Machine-learning estimates, not calculations

With estimated r2SCAN+rVV10, we obtain for CoSn2(101) on SrMg(100) a work of separation of 1.8 J/m².
Calculations on GaAs(110) on Ba3As2O8(0001) with estimated r2SCAN+rVV10 yield a work of separation of 0.3 J/m².
With estimated r2SCAN+rVV10, we obtain for ThNi2(10-11) on Lu(10-11) a work of separation of 2.9 J/m².
With estimated r2SCAN+rVV10, we obtain for Fm-3m YSe(100) on Pm-3m ZrRh3(110) a work of separation of 2.7 J/m².
With estimated r2SCAN+rVV10, we obtain for Ti4O5(001) on Zr(0001) a work of separation of 3.3 J/m².
With estimated r2SCAN+rVV10, we obtain for NiSb(10-11) on NiSb2(101) a work of separation of 1.9 J/m².
Calculations on Ni3B(010) on Ti6O(0001) with estimated r2SCAN+rVV10 yield a work of separation of 5.7 J/m².
With estimated r2SCAN+rVV10, we obtain for HfGeTe4(010) on RbSmO2(10-14) a work of separation of 0.5 J/m².
Calculations on NbRu(101) on KErTe2(0001) with estimated r2SCAN+rVV10 (remark: this method failed a lab check: work of separation) yield a work of separation of 0.4 J/m².
With estimated r2SCAN+rVV10, we obtain for Al2Ge2O7(110) on Na2PtO2(011) a work of separation of 1.7 J/m².
With estimated r2SCAN+rVV10, we obtain for Na2PtO2(001) on RuSi(100) a work of separation of 1.1 J/m².
With estimated r2SCAN+rVV10, we obtain for BaAl2O4(0001) on AgCoO2(0001) a work of separation of 1.3 J/m².
Calculations on C2/c NdB3O6(10-1) on Pnma PrScO3(101) with estimated r2SCAN+rVV10 yield a work of separation of 1.6 J/m².
With estimated r2SCAN+rVV10, we obtain for Pm-3m ErMg(110) on P42/mnm IrO2(101) a work of separation of 5.3 J/m².
With estimated r2SCAN+rVV10, we obtain for Fm-3m Co2MnGa(100) on Pnma BaH2(001) (remark: this method failed a lab check: work of separation) a work of separation of 1.7 J/m².
Calculations on PdSi(011) on K3As(10-10) with estimated r2SCAN+rVV10 (remark: this method failed a lab check: work of separation) yield a work of separation of 1.2 J/m².
With estimated r2SCAN+rVV10, we obtain for P-62m CaAgAs(10-10) on F-43m BeSe(111)A a work of separation of 1.2 J/m².
With estimated r2SCAN+rVV10, we obtain for Ru5Si3(010) on Cs2S3(110) (remark: this method failed a lab check: work of separation) a work of separation of 0.9 J/m².
Calculations on ZrTe(10-11) on GdGaO3(100) with estimated r2SCAN+rVV10 (remark: this method failed a lab check: work of separation) yield a work of separation of 1.9 J/m².
With estimated r2SCAN+rVV10, we obtain for Cu(110) on RhSi(110) a work of separation of 3 J/m².
Calculations on Pnma Ir3Si4(100) on F-43m ZnS(100) with estimated r2SCAN+rVV10 (remark: this method failed a lab check: work of separation) yield a work of separation of 1.3 J/m².
With estimated r2SCAN+rVV10, we obtain for Ti3AlC2(0001) on cubic BN(111)B (remark: this method failed a lab check: work of separation) a work of separation of 4 J/m².
Calculations on BaMg2Sb2(0001) on hexagonal MoS2(0001) with estimated r2SCAN+rVV10 yield a work of separation of 0.4 J/m².
Calculations on a film of Zr(0001) on rock salt-type ZrC(001) with estimated r2SCAN+rVV10 (remark: this method has passed no lab check, and failed one on pairs that react) yield a work of separation of 3 J/m².